According to ML-r2SCAN meta-GGA, Al6C5N5Nb3Ti3 (#36) has a predicted band gap of 0.00 eV. According to ML-r2SCAN+rVV10 with HSE06 band edges, monolayer GeSe on Au(100) (remark: this method failed a lab check) has an electron barrier of 1.00 eV. At the ML-r2SCAN+rVV10 level, Ba2H2I2SSe (#5) shows a hole mass of 1.80 m_e. According to ML-r2SCAN meta-GGA, the (111) surface of CaFeN2 (Fdd2) has an adsorption energy of F by r2SCAN of -1.68 eV. At the ML-r2SCAN meta-GGA level, a CaSc2Si2(001) slab (#62) shows a work function of 3.11 eV. According to ML-r2SCAN+rVV10, the Li3TeO3(OH) homobilayer (remark: this method failed a lab check) has a work of separation of 0.290 J/m². At the ML-r2SCAN meta-GGA level, Al37.1Si7.1O27.9N27.9 glass (remark: a learned potential made the glass) shows a static dielectric constant of 9.3. At the ML-r2SCAN meta-GGA level, a-HfSiO4 with a crystalline PbTaC2 metal gate (remark: a learned potential made the glass; this method failed a lab check) shows an effective work function of 4.47 eV.